Learned estimates of DFT results for real and hypothetical materials.

ML-RPBE predicts that the (10-12) face of HfCoNi4 [P-6m2, No. 187] has an adsorption energy of atomic chlorine at the GGA-RPBE level of -1.9 eV. ML-r²SCAN gives the (10-1) surface of BaSe2In [P21] a VBM depth below vacuum of 4.3 eV. ML-r2SCAN+U and HSE06 predicts that Ba2U2O7 [Imma, No. 74] has a low-frequency dielectric constant of 20. ML-r2SCAN+rVV10 predicts that an Al(001)/rhombohedral perovskite-structured LaAlO3(10−10) stack (remark: this method failed a lab check) has a work of separation of 1.1 J m-2. ML-r2SCAN+rVV10 with HSE06 band edges predicts that an Ag(100) contact to ML antimonene (remark: this method failed a lab check) has a barrier height ΦBn of 0.6 eV. ML-r²SCAN gives the (1 0 -1) face of YScSiO5 [C2/c, No. 15] a VBM depth below vacuum of 6.9 eV. ML-r2SCAN+U predicts that K2NiV2O7 [P42/mnm, No. 136] has a compression modulus of 44 GPa. ML-r2SCAN with HSE06's shift predicts that gallium aluminum lanthanum oxide glass (Al/(Ga+Al+La) = 0.09, La/(Ga+Al+La) = 0.08) (remark: a learned potential made the glass; this method failed a lab check) has an estimated Tauc gap energy ET of 3.8 eV. an ML model of the study of a defect (r2SCAN+rVV10, against HSE06's band edges, with one trapped carrier's self-interaction removed) predicts that a fluorine dopant on a tellurium site in ordered Cd0.2Zn0.8Te [P3m1, No. 156] (remark: further charges may be stable) has a defect formation energy E_f (EF at midgap, most favorable chemical potentials) of 1.5 eV. an ML model of a dielectric-dependent hybrid+SOC gives the interface of β-Al0.25In0.5Ga1.25O3 with β-(In0.25Ga0.75)2O3 (substrate: β-In0.25Ga1.75O3(−201)) (remark: this method failed a lab check) a band offset CBM(second layer) − CBM(first layer) of -0.1 eV. ML-r2SCAN+rVV10 with HSE06 band edges predicts that tetragonal SnF4(001)/half-Heusler TaRuSb(110) has a band offset VBM(film) − VBM(substrate) of -5.1 eV. ML-r²SCAN gives FeSn4At6W [F-43m, No. 216] a compression modulus of 19 GPa.